Formula & Space group & Case & Method & Remark & (+/0) CTL above the VBM [eV] \\
\hline
In$_2$AsP & I$\bar{4}$2d, tetragonal & Ag$_{\mathrm{In}}$ & ML-r2SCAN+rVV10 with HSE06 band edges & further charges may be stable & 0.0 \\
Ge$_3$Sb$_2$O$_9$ & P6$_3$/m, hexagonal & Ge$_{\mathrm{O}}$ & ML-DD-RSH-CAM & further charges may be stable & 3.0 \\
Cu$_2$MgSiSeS$_3$ & Cm, monoclinic & Al$_{\mathrm{Mg}}$ & ML-DD-RSH-CAM & further charges may be stable & 2.8 \\
InTaO$_4$ & P2/c, monoclinic & H$_{\mathrm{i}}$ & ML-HSE06 & further charges may be stable & 4.7 \\
CuZn$_3$InS$_5$ & P1, triclinic & S$_{\mathrm{In}}$ & ML-HSE06 & further charges may be stable & 0.3 \\
Ba2Hf4O9F2 & C2/m & Hf vacancy & ML-HSE06 & further charges may be stable & 1.0 \\
Ba$_{12}$HfO$_8$(O$_2$)$_6$ & I4/mmm, tetragonal & Cl$_{\mathrm{O}}$ & ML-r2SCAN with HSE06 band edges & further charges may be stable & 1.2 \\
Ag$_2$CdSnSe$_3$S & Cm, monoclinic & In$_{\mathrm{Sn}}$ & ML-r2SCAN+rVV10 with HSE06 band edges & further charges may be stable & 0.0 \\
Sr$_6$CaHf(BO$_3$)$_6$ & R$\bar{3}$, rhombohedral & W$_{\mathrm{Hf}}$ & ML-HSE06 & further charges may be stable & 3.2 \\
Ca$_7$MgSi$_2$Bi$_4$O$_{22}$ & C2/c, monoclinic & V$_{\mathrm{O}}$ & ML-r2SCAN with HSE06 band edges & further charges may be stable & 1.7 \\
NiO$_2$ & P$\bar{3}$m1, trigonal & Mg$_{\mathrm{i}}$ & ML-HSE06 & further charges may be stable & 2.1 \\
AsP5 & Cm & S on P's site & ML-HSE06 & further charges may be stable & 0.2 \\
Sr2VN3 & C2/c & S on N's site & ML-HSE06 & further charges may be stable & 1.9 \\
C$_{15}$H$_{13}$ClN$_2$O$_2$S & P$\bar{1}$, triclinic & V$_{\mathrm{S}}$ & ML-DD-RSH-CAM & further charges may be stable & 0.7 \\
MgBeSn$_2$P$_4$ & I$\bar{4}$, tetragonal & Sb$_{\mathrm{Sn}}$ & ML-r2SCAN with HSE06 band edges & further charges may be stable & 1.5 \\
SiN2 & Pa-3 & As on N's site & ML-r2SCAN with HSE06 band edges & further charges may be stable & 1.0 \\
AgMg$_2$GaTe$_4$ & I$\bar{4}$2m, tetragonal & Si$_{\mathrm{Ga}}$ & ML-HSE06 & further charges may be stable & 1.7 \\
norsethite BaMg(CO$_3$)$_2$ & R$\bar{3}$c, rhombohedral & Cl$_{\mathrm{O}}$ & ML-r2SCAN with HSE06 band edges & further charges may be stable & 3.5 \\
Mg$_2$SiPd$_3$F$_{18}$ & Cmm2, orthorhombic & V$_{\mathrm{F}}$ & ML-HSE06 & further charges may be stable & 0.6 \\
C40H34N4 & P-1 & N on C's site & ML-HSE06 & further charges may be stable & 0.7 \\
CdMgO$_2$ & Cmcm, orthorhombic & Mg$_{\mathrm{Cd}}$ & ML-r2SCAN with HSE06 band edges & further charges may be stable & 0.4 \\
ScAuSn & F$\bar{4}$3m, cubic & Tm$_{\mathrm{Au}}$ & ML-r2SCAN with HSE06 band edges & further charges may be stable; 4f levels left out & 0.1 \\
Hg$_3$NiS$_4$ & Pmn2$_1$, orthorhombic & vanadium at the Ni position & ML-HSE06 & further charges may be stable & 0.9 \\
SrBe$_2$N$_2$ & I4/mcm, tetragonal & Gd$_{\mathrm{Sr}}$ & ML-r2SCAN with HSE06 band edges & further charges may be stable; 4f levels left out & 3.0 \\